Compound; Space group; Case; Method; Remark; Result
BaxPb1−xZrO3 (x = 0.5)–SrxPb1−xHfO3 (x = 0.5) heterointerface, strained to LSAT (001); -; -; an ML model of a dielectric-dependent hybrid+SOC; this method failed a lab check; valence band offset (Ba0.5Pb0.5ZrO3 relative to Sr0.5Pb0.5HfO3) -0.1 eV
Na2LiAlS3; Pca21; (100) surface; ML-r2SCAN; -; ionization potential (IP) 5.0 eV
BaPbSiS4; P21/m; -; ML-r2SCAN+rVV10; -; G 15 GPa
amorphous Al86Zr14 oxide; -; -; ML-r2SCAN+rVV10; a learned potential made the glass; E_form -3.3 eV atom⁻¹
K2Co(SeO3)2; #12; -; ML-r2SCAN+U; without LO-TO splitting; highest optical phonon frequency at Γ 794 cm⁻¹
Na7Pu2V4Pt2S15; #36; -; ML-r2SCAN; -; bulk modulus B 41 GPa
Sc6GaO5; Cmmm; -; ML-r2SCAN; -; estimated band gap 0.0 eV
LaSbO3; #14; T/K = 300; ML-r2SCAN; -; lattice thermal conductivity κ_l in the absence of isotopic disorder 2.3 W/m-K
Ti3Sr/amorphous HfO2 gate stack; -; -; ML-r2SCAN; a learned potential made the glass; work of separation with slabs frozen at the interface geometry 2.9 J/m²
Y2Ni3OsGa4; P-4m2; -; ML-r2SCAN; -; E_form -0.6 eV atom⁻¹
a-Si0.09Se0.91; -; -; ML-r2SCAN+D3; a learned potential made the glass; estimated electronic gap not counting tail states 1.7 eV
La3Ti/amorphous ZrO2 gate stack; -; -; ML-r2SCAN; "a learned potential made the glass; this method failed a lab check"; EWF 3.6 eV
K2Na2GeS4; #2; sodium vacancy diffusion, ion charge: 1, path: the easiest; ML-r2SCAN on a learned potential's paths; -; E_mig 0.4 eV
a-Al0.4Sr0.32Si0.28O1.48; -; -; ML-HSE06; a learned potential made the glass; estimated electronic band gap taking tail states into account 5.2 eV
monoclinic Ga2O3 (100) covered by fcc Rh (100), coincidence cell 2; -; -; ML-r2SCAN+rVV10 with HSE06 band edges; this method failed a lab check; n-type Schottky barrier 0.5 eV
BaYS2 (10-17); #166; -; ML-r2SCAN; -; WF 2.1 eV
CuSeO4; #62; -; ML-HSE06; -; optical dielectric constant 3.4
a-Al0.75Si0.16Y0.09O1.58; -; -; ML-r2SCAN; a learned potential made the glass; estimated electronic band gap taking tail states into account 4.3 eV
Al0.75Ga0.25As/In0.3125Ga0.6875P on In0.3125Al0.6875P(110); -; -; ML-HSE06+SOC; this method failed a lab check; conduction band offset (In0.3125Ga0.6875P relative to Al0.75Ga0.25As) 0.2 eV
ZnTi4H2O4(H2O)2 (2L); -; -; ML-r2SCAN+rVV10; this method failed a lab check; W_sep 0.49 J/m²
Rh on a GaAs (110) substrate; -; -; ML-r2SCAN; -; interfacial energy γ -0.1 J/m²
Ca4ZrTi2SnO12; #186; -; ML-G0W0 with spin-orbit coupling; -; estimated band gap 5.0 eV
CuBe2InS4 (102); #121; -; ML-r2SCAN; -; surface energy γ 0.6 J/m²
MgPdIrO6; #163; -; ML-HSE06; -; optical dielectric constant 9
a-Si0.35Hf0.31La0.17B0.17O1.83; -; -; ML-r2SCAN+rVV10; a learned potential made the glass; Young modulus 81 GPa
Mg4Mn3AlSb3As8; Cm; -; ML-r2SCAN+rVV10; -; Drude plasma energy ħΩ_p 1.7 eV
KSrBi2H3N20 (10-10); #176; from the bulk band edges; ML-r2SCAN; -; ionization potential (IP) 5.8 eV
CGe6Co; #121; -; ML-r2SCAN; -; bulk modulus B 96 GPa
amorphous Hf72Sc28 oxynitride with 8% N; -; -; ML-r2SCAN+rVV10; a learned potential made the glass; E_form -3.6 eV atom⁻¹
Cs11Tl6Cl29; C2/m; neutral Cl vacancy, Cl-rich; ML-r2SCAN+rVV10; -; E_f 1.3 eV
Sc3La3CoGa2; #160; -; ML-r2SCAN; -; E_form -0.3 eV atom⁻¹
rock-salt MgO (100) covered by tetragonal Ti3Ge (110); -; -; ML-r2SCAN+rVV10 with HSE06 band edges; this method failed a lab check; n-type Schottky barrier 2.1 eV